Rough figures, taken from calculations and perturbed at random

We ran approximate HSE06 on N on O's site next to Zr on Ga's site in β-Ga2O3 (C2/m) and found that its complex binding energy for N_O⁺ + Zr_Ga⁺ ⇌ (N_O–Zr_Ga)²⁺ (positive means attraction) is -0.16 eV. We ran approximate HSE06 on the F_i–Mg_Hf pair in monoclinic hafnia (P21/c) (remark: Mg_Hf–F_i(-1) can rearrange into a lower defect; Mg_Hf–F_i can rearrange into a lower defect; F_i can rearrange into a lower defect) and found that its complex binding energy for Mg_Hf⁰ + F_i⁻ ⇌ (Mg_Hf–F_i)⁻ (positive means attraction) is 1.28 eV. We ran approximate HSE06 on the H_i–Ga_Zn pair in IGZO (P2/m) (an ordered alloy) and found that its complex binding energy for Ga_Zn⁺ + H_i⁺ ⇌ (Ga_Zn–H_i)²⁺ (positive means attraction) is -0.3 eV. When the Ti_Mo–Cl_S pair in 2H-molybdenum disulphide is calculated with approximate HSE06, the complex binding energy for neutral defects (positive means attraction) is 1.67 eV. We ran approximate HSE06 on the S_Ge–Bi_Ge pair in germanium-I and found that its complex binding energy for Bi_Ge⁺ + S_Ge⁰ ⇌ (Bi_Ge–S_Ge)⁺ (positive means attraction) is 1.32 eV. When the N_O–N_O pair in cubic yttria (Ia-3) is calculated with approximate HSE06 (remark: N_O–N_O(+4) may not be converged; the host may rearrange around N_O–N_O(+4)), the complex binding energy for Fermi level at the host's own trapped hole's level (positive means attraction) is -1.82 eV. We ran approximate HSE06 on the V_Zn–N_O pair in zincite (zinc(II) oxide) (remark: N_O–v_Zn(+3) can rearrange into a lower defect; N_O–v_Zn can rearrange into a lower defect; the host may rearrange around N_O(+3)) and found that its complex binding energy for N_O³⁺ + V_Zn⁰ ⇌ (N_O–V_Zn)³⁺ (positive means attraction) is 5.58 eV. When the P_C–B_C pair in 4H-silicon carbide is calculated with approximate HSE06, the complex binding energy for B_C⁰ + P_C⁺ ⇌ (B_C–P_C)⁺ (positive means attraction) is 0.07 eV. We ran approximate HSE06 on the V_N–C_B pair in hexagonal boron nitride (remark: C_B–v_N can rearrange into a lower defect) and found that its complex binding energy for C_B⁻ + V_N⁻ ⇌ (C_B–V_N)²⁻ (positive means attraction) is 4 eV. We ran approximate HSE06 on the Ga_Mg–B_Mg pair in rock-salt magnesia and found that its complex binding energy for B_Mg⁺ + Ga_Mg⁻ ⇌ (B_Mg–Ga_Mg)⁰ (positive means attraction) is 1.14 eV. When the H_i–V_Cd pair in zinc-blende cadmium telluride (F-43m) is calculated with approximate HSE06, the complex binding energy for neutral defects (positive means attraction) is 2.36 eV. We ran approximate HSE06 on Ge on Al's site next to Ti on Al's site in wurtzite AlN (P63mc) and found that its complex binding energy for EF = Ev + Eg/2 (positive means attraction) is -0.51 eV. When a vacancy of O next to interstitial H in rhombohedral LaAlO3 (R-3c) is calculated with approximate HSE06 (remark: the atom fills the vacancy), the complex binding energy for V_O⁰ + H_i⁺ ⇌ (V_O–H_i)⁺ (positive means attraction) is 3.9 eV. When a vacancy of W next to a vacancy of W in 2H-WSe2 (P63/mmc) is calculated with approximate HSE06 (remark: the host may rearrange around v_W–v_W(-1)), the complex binding energy for V_W⁻ + V_W⁰ ⇌ (V_W–V_W)⁻ (positive means attraction) is 2.33 eV. We ran approximate HSE06 on the H_i–V_Si pair in zircon (ZrSiO4) (remark: v_Si can rearrange into a lower defect) and found that its complex binding energy for EF = Ev + Eg/2 (positive means attraction) is 3.46 eV. When the Li_i–P_N pair in wurtzite gallium(III) nitride is calculated with approximate HSE06, the complex binding energy for neutral defects (positive means attraction) is 0.24 eV. When the Si_Hf–F_O pair in ordered Hf0.5Zr0.5O2 (Pc) (an ordered alloy) is calculated with approximate HSE06, the complex binding energy for neutral defects (positive means attraction) is 0.94 eV. When the H_i–H_i pair in α-aluminum oxide (R-3c) is calculated with approximate HSE06, the complex binding energy for neutral defects (positive means attraction) is 4.14 eV. We ran approximate HSE06 on the P_Ge–Hf_Ge pair in alpha-quartz germania and found that its complex binding energy for Hf_Ge⁰ + P_Ge⁺ ⇌ (Hf_Ge–P_Ge)⁺ (positive means attraction) is 0.57 eV. We ran approximate HSE06 on the H_i–Ga_Si pair in alpha-quartz silicon dioxide and found that its complex binding energy for neutral defects (positive means attraction) is 6.27 eV. When the H_i–F_O pair in cubic scandia (Ia-3) is calculated with approximate HSE06, the complex binding energy for F_O⁰ + H_i⁻ ⇌ (F_O–H_i)⁻ (positive means attraction) is 0.07 eV. When the Si_Sb–Ga_Sb pair in cubic gallium antimonide is calculated with approximate HSE06 (remark: Ga_Sb(0) may not be converged), the complex binding energy for p-type limit, EF = Ev (positive means attraction) is -0.16 eV. When the V_O–Hf_Zr pair in monoclinic zirconium dioxide is calculated with approximate HSE06, the complex binding energy for Hf_Zr⁰ + V_O⁺ ⇌ (Hf_Zr–V_O)⁺ (positive means attraction) is -0.09 eV. We ran approximate HSE06 on the H_i–H_i pair in 2H-tungsten disulphide and found that its complex binding energy for EF = Ev + Eg/2 (positive means attraction) is 2.29 eV. When the Zn_In–Si_In pair in bixbyite indium(III) oxide is calculated with approximate HSE06, the complex binding energy for Si_In⁺ + Zn_In⁻ ⇌ (Si_In–Zn_In)⁰ (positive means attraction) is 0.5 eV. When the Si_La–F_O pair in hexagonal lanthana is calculated with approximate HSE06, the complex binding energy for Fermi level at the host's own trapped hole's level (positive means attraction) is 0 eV. We ran approximate HSE06 on Ge on C's site next to Si on C's site in C (Fd-3m) and found that its complex binding energy for Ge_C⁰ + Si_C⁰ ⇌ (Ge_C–Si_C)⁰ (positive means attraction) is -2.43 eV. We ran approximate HSE06 on the Zn_Si–Bi_Si pair in diamond cubic silicon and found that its complex binding energy for Bi_Si⁺ + Zn_Si²⁻ ⇌ (Bi_Si–Zn_Si)⁻ (positive means attraction) is 0.74 eV. When the V_P–S_P pair in zinc-blende gallium(III) phosphide (F-43m) is calculated with approximate HSE06 (remark: S_P–v_P can rearrange into a lower defect; v_P can rearrange into a lower defect), the complex binding energy for S_P⁺ + V_P⁺ ⇌ (S_P–V_P)²⁺ (positive means attraction) is 0.14 eV. We ran approximate HSE06 on Cl on Se's site next to a vacancy of Se in zinc-blende ZnSe (F-43m) (remark: the host may rearrange around Cl_Se–v_Se(0)) and found that its complex binding energy for neutral defects (positive means attraction) is 0.84 eV. We ran approximate HSE06 on Si on Ga's site next to a vacancy of In in CuAu-I ordered InGaAs2 (P-4m2) (an ordered alloy) (remark: Si_Ga–v_In can rearrange into a lower defect; v_In can rearrange into a lower defect) and found that its complex binding energy for Si_Ga⁺ + V_In⁻ ⇌ (Si_Ga–V_In)⁰ (positive means attraction) is 0.76 eV.